Estimates from a network trained on simulations for known or invented materials:

[ML-r2SCAN meta-GGA] Mn₃Zr₅ [I4/mmm, tetragonal]: interband imaginary permittivity ε″ at 5 eV = 8.6
[ML-r2SCAN meta-GGA] BaSr₃Si₂ [Pmc2₁, orthorhombic]: elastic constant C44 = 17.0 GPa
[ML-r2SCAN+rVV10 shifted to the HSE06 gap] P10H8Ir2S [P-1]: threshold energy for direct absorption of 10 per micrometer = 2.91 eV
[ML-r2SCAN meta-GGA] LaPdAuIn [F4̄3m, cubic]: electronic DOS g(E_F) = 0.597 per eV per atom
[ML-r2SCAN shifted to the HSE06 gap] RbNa₂LiH₄ [P3₁, trigonal]: optical birefringence (λ → ∞) = 0.0053
[ML-r2SCAN meta-GGA] NAlZn₄ [F4̄3m, cubic]: reflectance at 633 nm = 63.0 %
[ML-r2SCAN+U] FeIr(AlO₃)₂ [R3̄, rhombohedral]: magnetization = 0.003 T
[ML-r2SCAN+rVV10 and r2SCAN] Al4Ga4As7P [Pnnm]: wavenumber of the most intense infrared band = 360 cm^-1
[ML-r2SCAN+rVV10] PbSc₄S₃ [I4/mmm, tetragonal]: K = 89 GPa
[ML-r2SCAN meta-GGA] La4Rh3Zn [Pmm2]: elastic constant C33 = 83 GPa
[ML-r2SCAN+rVV10] K₂Ag₂SnS₄ [P3̄c1, trigonal]: estimated direct band gap = 1.21 eV
[ML-r2SCAN meta-GGA] Nb₂Mo₃Si [P6₃/mmc, hexagonal]: electronic DOS g(E_F) = 0.547 per eV per atom
[ML-r2SCAN meta-GGA] SiVW₂C₄ [P3̄m1, trigonal]: magnetization = 0.013 T
[ML-r2SCAN shifted to the HSE06 gap] YBiO₃ [C2/c, monoclinic]: Abbe no. = 24.7
[ML-r2SCAN meta-GGA] Dy₄Nb₈Au₂SeS [Imm2, orthorhombic]: interconnect figure of merit ρλ = 24.6 ×10⁻¹⁶ Ω m²
[ML-r2SCAN meta-GGA] Ca11Mn3 [Immm]: spin polarization at the Fermi level = -5 %
[ML-r2SCAN meta-GGA] LaMg₂Ni₃Ir₆ [P2/m, monoclinic]: spectral extent of optical hyperbolicity = 0.000 eV
[ML-r2SCAN meta-GGA] CaAsS2 [P4/mmm]: total magnetic moment per atom = 0.000 Bohr magnetons per atom
[ML-r2SCAN meta-GGA] EuPd2Si [Pnma]: largest sphere-integrated spin magnetisation = 6.73 μ_B
[ML-r2SCAN meta-GGA] diniobium nitride [Pnma, orthorhombic], neutral missing nitrogen atom (v_N): change in total cell magnetization due to one vacancy = -0.002 μ_B
[ML-r2SCAN+rVV10 shifted to the HSE06 gap] Rb2KP [P63/mmc]: ideal solar cell efficiency η (thickness L = 0.5 μm, direct absorption) = 19.2 %
[ML-r2SCAN+rVV10 with HSE06 band edges] CaGa₂Te₄ [P4/nbm, tetragonal], missing calcium atom (v_Ca), in the growth regime where the defect forms most readily (remark: further charges may be stable): ΔE_f(q = +2) with the Fermi energy at the VBM = 1.68 eV
[ML-r2SCAN + spin-orbit coupling] Mg2NbN3 [C2/c]: conduction-band spin-splitting constant α = 0.0000 eV Å
[ML-r2SCAN meta-GGA] KMnGe [P6̄2m, hexagonal]: interconnect figure of merit ρλ = 61.7 ×10⁻¹⁶ Ω m²
[ML-r2SCAN meta-GGA] Li2ZnGeO4 [Pmn21], at 300 K: median group speed of heat-conducting phonon modes = 3.13 km s⁻¹
[ML-r2SCAN meta-GGA] ScZr₄S₈ [P4/m, tetragonal]: universal elastic anisotropy index = 0.51
[ML-r2SCAN+rVV10] Nd₆Sn₃TeS₂ [C2/m, monoclinic] (remark: 4f levels left out): estimated E_gap with SO coupling = 0.00 eV
[ML-r2SCAN + spin-orbit coupling] Cd3Ga7B30H20S12N7 [P1]: valence-band spin splitting = 0.08 meV
[ML-r2SCAN meta-GGA] Ca₂CoKS₅ [Cmc2₁, orthorhombic]: elastic constant C13 = 22 GPa
[ML-r2SCAN meta-GGA] Ca₃GaAl [Cmcm, orthorhombic]: interconnect figure of merit ρλ = 17.7 ×10⁻¹⁶ Ω m²
[ML-r2SCAN meta-GGA] AgGaAl₁₄ [Amm2, orthorhombic]: unscreened free-carrier plasma energy ħω_p = 8.58 eV
[ML-r2SCAN meta-GGA] Hf₂SiTaO [P4/mmm, tetragonal]: real part of the dielectric constant at a wavelength of 633 nm = -1.0